These calculated values have been blurred a little, so none is exact.

The approximate r2SCAN meta-GGA data give the segregation energy at the most favourable site for technetium in nickel at 650 K as about -0.59 eV.
Approximate r2SCAN meta-GGA | Ge in Ru at 800 K | segregation energy at the most favourable site | -1.26 eV
In the approximate r2SCAN meta-GGA description of Mn in Ta at 400 K, the segregation energy at the most favourable site is about -0.6 eV.
Approximate r2SCAN meta-GGA | Al in Cu at 850 K | segregation energy at the most favourable site | about -0.18 eV
As for rhodium in gold at 550 K, the segregation energy at the most favourable site with approximate r2SCAN meta-GGA comes out at about 0.06 eV.
The approximate r2SCAN meta-GGA prediction for the segregation energy at the most favourable site of B in Rh at 700 K is about -1.00 eV.
Note on Nb in Al at 500 K: segregation energy at the most favourable site with approximate r2SCAN meta-GGA is -0.3 eV.
Our approximate r2SCAN meta-GGA estimate of the segregation energy at the most favourable site for Mo solute in hcp Co at 450 K is -0.1 eV.
The approximate r2SCAN meta-GGA value of the segregation energy at the most favourable site for Si solute in hcp Co at 850 K is -0.2 eV.
[approximate r2SCAN meta-GGA] The segregation energy at the most favourable site for tungsten in palladium at 600 K is -0.37 eV.
Within the approximate r2SCAN meta-GGA approximation, the segregation energy at the most favourable site for silicon in aluminum at 650 K takes the value -0.59 eV.
Turning to magnesium in gold at 900 K, the approximate r2SCAN meta-GGA segregation energy at the most favourable site amounts to about 0.00 eV.
Turning to niobium in nickel at 900 K, the approximate r2SCAN meta-GGA segregation energy at the most favourable site amounts to -0.7 eV.
